Machine-learning estimates, not calculations

orthorhombic AuSn4(001) on top of tetragonal HfH2(101) by surrogate r2SCAN+rVV10 => work of separation 1.4 J/m²